Machine-learning estimates (not simulated directly).

When CuZn (110) in contact with VC (001) is calculated with ML-r²SCAN+rVV10 (remark: this method failed a lab check), the work of separation is 1.95 J/m².
We ran ML-r²SCAN with HSE06's shift on amorphous TeO₂–La₂O₃–WO₃ (63.4 mol% TeO₂, 24.2 mol% La₂O₃, 12.4 mol% WO₃) (remark: a learned potential made the glass; this method failed a lab check) and found that its estimated Tauc gap is 3.83 eV.
We ran ML-r2SCAN on a neutral magnesium vacancy in Mg₅Zr₃Cu₃SnPt (P1, #1) (Mg-rich) and found that its formation energy is 1.22 eV.
We ran ML-r²SCAN+rVV10 on amorphous Al₈₁Si₁₉ (3.020 g/cc) (remark: a learned potential made the glass) and found that its formation energy is 0.17 eV/atom.
We ran ML-r²SCAN+rVV10 on Fm-3m Na2Se(111) on Pm-3m BaSnO3(100) (remark: this method failed a lab check) and found that its work of separation is 1.09 J/m².
When IrGe on ZnO(0001) is calculated with ML-r²SCAN with HSE06 band edges (remark: this method failed a lab check), the electron barrier is 0.10 eV.
We ran ML-r2SCAN on a dilute solid solution of barium in Pd (Fm3̄m, #225) and found that its heat of solution from its element is 0.56 eV.
We ran ML-r2SCAN on a (100)-oriented surface of Te₈SbAs₇ (F4̄3m, #216) and found that its surface energy is 0.15 J/m².
We ran ML-r2SCAN on OsIrSiP7 (P21) and found that its bulk modulus is 170 GPa.
We ran ML-r2SCAN on a (0001)-oriented surface of MgSnF₆ (R3̄, #148) (from the bulk band edges) and found that its ionization potential is 11.45 eV.
When NiGe (011) (Pnma)/YN (100) (Fm3̄m) is calculated with ML-r²SCAN+rVV10 (remark: this method failed a lab check), the work of separation is 1.63 J/m².
We ran ML-r2SCAN on MgSiO3 (P21/c) (at 300 K) and found that its isotopically pure lattice thermal conductivity is 9.0 W/(m K).
We ran ML-r²SCAN+rVV10 on SiB₃ (100) (Imma)/CuAlTe₂ (110) (I4̄2d) (remark: this method failed a lab check) and found that its work of separation is 1.83 J/m².
We ran ML-r2SCAN on Li₂ReRhO₆ (P1̄, #2) and found that its mean electron effective mass is 1.37 electron masses.
We ran ML-r²SCAN+rVV10 with HSE06 band edges on a zinc vacancy in MgZn₂S₃ (Cmc2₁, #36) (remark: further charges may be stable) and found that its transition level above valence band (+1/0) is 0.56 eV.
We ran ML-r2SCAN on La₆Zn₇ (R3̄m, #166) and found that its bulk modulus is 48.8 GPa.